A fitted model's guesses for real and hypothetical materials (not first-principles results).

Task: estimate the ML-HSE06+SOC result for the In<sub>0.375</sub>Al<sub>0.625</sub>P/Si<sub>0.125</sub>Ge<sub>0.875</sub> heterojunction, pseudomorphic on Si<sub>0.75</sub>Ge<sub>0.25</sub>(001) (remark: this method failed a lab check).
Answer: valence band offset (In<sub>0.375</sub>Al<sub>0.625</sub>P relative to Si<sub>0.125</sub>Ge<sub>0.875</sub>) -1.3 eV

Q: What does ML-HSE06+SOC give for AlP/Al0.75Ga0.25As0.6875P0.3125 on GaAs(001) (remark: this method failed a lab check)?
A: The valence band offset (AlP relative to Al<sub>0.75</sub>Ga<sub>0.25</sub>As<sub>0.6875</sub>P<sub>0.3125</sub>) is -0.4 eV.

Q: What does ML-HSE06+SOC give for the Si<sub>0.40625</sub>Ge<sub>0.59375</sub>/Si<sub>0.3125</sub>Ge<sub>0.6875</sub> heterojunction, pseudomorphic on Si<sub>0.75</sub>Ge<sub>0.25</sub>(001) (remark: this method failed a lab check)?
A: The valence band offset (Si<sub>0.40625</sub>Ge<sub>0.59375</sub> relative to Si<sub>0.3125</sub>Ge<sub>0.6875</sub>) is -0.1 eV.

Task: estimate the ML-HSE06+SOC result for the GaAs/Al<sub>0.9375</sub>Ga<sub>0.0625</sub>Sb heterojunction, pseudomorphic on InAs(110) (remark: this method failed a lab check).
Answer: valence band offset (GaAs relative to Al<sub>0.9375</sub>Ga<sub>0.0625</sub>Sb) 0.0 eV

Task: estimate the ML-HSE06+SOC result for the Al<sub>0.875</sub>Ga<sub>0.125</sub>As<sub>0.8125</sub>P<sub>0.1875</sub>/Cd<sub>0.0625</sub>Mg<sub>0.9375</sub>S heterojunction, pseudomorphic on Ge(110) (remark: this method failed a lab check).
Answer: valence band offset (Al<sub>0.875</sub>Ga<sub>0.125</sub>As<sub>0.8125</sub>P<sub>0.1875</sub> relative to Cd<sub>0.0625</sub>Mg<sub>0.9375</sub>S) 2.2 eV

Task: estimate the ML-HSE06+SOC result for the InAs<sub>0.875</sub>Sb<sub>0.125</sub>/AlP heterojunction, pseudomorphic on GaSb(001) (remark: this method failed a lab check).
Answer: valence band offset (InAs<sub>0.875</sub>Sb<sub>0.125</sub> relative to AlP) 0.5 eV

Task: estimate the ML-HSE06+SOC result for the Si<sub>0.90625</sub>Ge<sub>0.0625</sub>Sn<sub>0.03125</sub>/Si<sub>0.53125</sub>Ge<sub>0.46875</sub> heterojunction, pseudomorphic on Si<sub>0.5</sub>Ge<sub>0.5</sub>(001) (remark: this method failed a lab check).
Answer: valence band offset (Si<sub>0.90625</sub>Ge<sub>0.0625</sub>Sn<sub>0.03125</sub> relative to Si<sub>0.53125</sub>Ge<sub>0.46875</sub>) -0.2 eV

Task: estimate the ML-HSE06+SOC result for AlN/In0.3125Al0.1875Ga0.5N on Mg0.25Zn0.75O(0001) (remark: this method failed a lab check).
Answer: valence band offset (AlN relative to In<sub>0.3125</sub>Al<sub>0.1875</sub>Ga<sub>0.5</sub>N) -0.6 eV

Q: What does ML-HSE06+SOC give for the In<sub>0.625</sub>Ga<sub>0.375</sub>P/Si<sub>0.5</sub>Ge<sub>0.5</sub> heterojunction, pseudomorphic on Al<sub>0.1875</sub>Ga<sub>0.8125</sub>As(001) (remark: this method failed a lab check)?
A: The valence band offset (In<sub>0.625</sub>Ga<sub>0.375</sub>P relative to Si<sub>0.5</sub>Ge<sub>0.5</sub>) is -0.6 eV.

Task: estimate the ML-HSE06+SOC result for Al0.75Ga0.25Sb/In0.375Al0.625As0.6875Sb0.3125 on InP(001) (remark: this method failed a lab check).
Answer: valence band offset (Al<sub>0.75</sub>Ga<sub>0.25</sub>Sb relative to In<sub>0.375</sub>Al<sub>0.625</sub>As<sub>0.6875</sub>Sb<sub>0.3125</sub>) 0.5 eV

Q: What does ML-HSE06+SOC give for the In<sub>0.1875</sub>Ga<sub>0.8125</sub>As<sub>0.5625</sub>P<sub>0.4375</sub>/In<sub>0.25</sub>Al<sub>0.6875</sub>Ga<sub>0.0625</sub>P heterojunction, pseudomorphic on GaAs(001) (remark: this method failed a lab check)?
A: The valence band offset (In<sub>0.1875</sub>Ga<sub>0.8125</sub>As<sub>0.5625</sub>P<sub>0.4375</sub> relative to In<sub>0.25</sub>Al<sub>0.6875</sub>Ga<sub>0.0625</sub>P) is 0.6 eV.

Task: estimate the ML-HSE06+SOC result for the GaAs<sub>0.8125</sub>Sb<sub>0.1875</sub>/In<sub>0.4375</sub>Ga<sub>0.5625</sub>P heterojunction, pseudomorphic on GaAs(001) (remark: this method failed a lab check).
Answer: valence band offset (GaAs<sub>0.8125</sub>Sb<sub>0.1875</sub> relative to In<sub>0.4375</sub>Ga<sub>0.5625</sub>P) 0.8 eV

Q: What does ML-HSE06+SOC give for the In<sub>0.75</sub>Ga<sub>0.25</sub>As/In<sub>0.5</sub>Al<sub>0.5</sub>As<sub>0.125</sub>P<sub>0.875</sub> heterojunction, pseudomorphic on InP(001) (remark: this method failed a lab check)?
A: The valence band offset (In<sub>0.75</sub>Ga<sub>0.25</sub>As relative to In<sub>0.5</sub>Al<sub>0.5</sub>As<sub>0.125</sub>P<sub>0.875</sub>) is 0.6 eV.

Q: What does ML-HSE06+SOC give for the In<sub>0.125</sub>Al<sub>0.6875</sub>Ga<sub>0.1875</sub>P/In<sub>0.5</sub>Al<sub>0.5</sub>P heterojunction, pseudomorphic on GaAs(001) (remark: this method failed a lab check)?
A: The valence band offset (In<sub>0.125</sub>Al<sub>0.6875</sub>Ga<sub>0.1875</sub>P relative to In<sub>0.5</sub>Al<sub>0.5</sub>P) is 0.0 eV.

Q: What does ML-HSE06+SOC give for the In<sub>0.25</sub>Ga<sub>0.75</sub>As<sub>0.3125</sub>Sb<sub>0.6875</sub>/InAs heterojunction, pseudomorphic on InAs<sub>0.9375</sub>Sb<sub>0.0625</sub>(110) (remark: this method failed a lab check)?
A: The valence band offset (In<sub>0.25</sub>Ga<sub>0.75</sub>As<sub>0.3125</sub>Sb<sub>0.6875</sub> relative to InAs) is 0.5 eV.

Task: estimate the ML-HSE06+SOC result for the InP/In<sub>0.0625</sub>Al<sub>0.6875</sub>Ga<sub>0.25</sub>As heterojunction, pseudomorphic on GaAs(001) (remark: this method failed a lab check).
Answer: valence band offset (InP relative to In<sub>0.0625</sub>Al<sub>0.6875</sub>Ga<sub>0.25</sub>As) 0.0 eV

Q: What does ML-HSE06+SOC give for In0.375Al0.625P0.9375Sb0.0625/Ge0.96875Sn0.03125 on GaAs(110) (remark: this method failed a lab check)?
A: The valence band offset (In<sub>0.375</sub>Al<sub>0.625</sub>P<sub>0.9375</sub>Sb<sub>0.0625</sub> relative to Ge<sub>0.96875</sub>Sn<sub>0.03125</sub>) is -1.2 eV.

Q: What does ML-HSE06+SOC give for the Hg<sub>0.6875</sub>Mg<sub>0.3125</sub>Se/Al<sub>0.0625</sub>Ga<sub>0.9375</sub>As<sub>0.3125</sub>Sb<sub>0.6875</sub> heterojunction, pseudomorphic on InAs(110) (remark: this method failed a lab check)?
A: The valence band offset (Hg<sub>0.6875</sub>Mg<sub>0.3125</sub>Se relative to Al<sub>0.0625</sub>Ga<sub>0.9375</sub>As<sub>0.3125</sub>Sb<sub>0.6875</sub>) is -1.0 eV.

Q: What does ML-HSE06+SOC give for the InP/InAs<sub>0.5</sub>P<sub>0.5</sub> heterojunction, pseudomorphic on In<sub>0.375</sub>Al<sub>0.625</sub>As(001) (remark: this method failed a lab check)?
A: The valence band offset (InP relative to InAs<sub>0.5</sub>P<sub>0.5</sub>) is -0.3 eV.

Q: What does ML-HSE06+SOC give for InAs0.125P0.875/In0.125Al0.0625Ga0.8125As on GaAs(001) (remark: this method failed a lab check)?
A: The valence band offset (InAs<sub>0.125</sub>P<sub>0.875</sub> relative to In<sub>0.125</sub>Al<sub>0.0625</sub>Ga<sub>0.8125</sub>As) is -0.2 eV.

Task: estimate the ML-HSE06+SOC result for the Al<sub>0.8125</sub>Ga<sub>0.1875</sub>As/Al<sub>0.875</sub>Ga<sub>0.125</sub>As<sub>0.9375</sub>Sb<sub>0.0625</sub> heterojunction, pseudomorphic on GaP(110) (remark: this method failed a lab check).
Answer: valence band offset (Al<sub>0.8125</sub>Ga<sub>0.1875</sub>As relative to Al<sub>0.875</sub>Ga<sub>0.125</sub>As<sub>0.9375</sub>Sb<sub>0.0625</sub>) -0.1 eV

Q: What does ML-HSE06+SOC give for In0.8125Al0.1875As0.1875Sb0.8125/InSb on InSb(110) (remark: this method failed a lab check)?
A: The valence band offset (In<sub>0.8125</sub>Al<sub>0.1875</sub>As<sub>0.1875</sub>Sb<sub>0.8125</sub> relative to InSb) is -0.1 eV.

Task: estimate the ML-HSE06+SOC result for In0.6875Ga0.3125As/AlSb on InP(001) (remark: this method failed a lab check).
Answer: valence band offset (In<sub>0.6875</sub>Ga<sub>0.3125</sub>As relative to AlSb) -0.4 eV

Q: What does ML-HSE06+SOC give for the ZnTe/CdS<sub>0.875</sub>Te<sub>0.125</sub> heterojunction, pseudomorphic on Al<sub>0.8125</sub>Ga<sub>0.1875</sub>Sb(001) (remark: this method failed a lab check)?
A: The valence band offset (ZnTe relative to CdS<sub>0.875</sub>Te<sub>0.125</sub>) is 0.8 eV.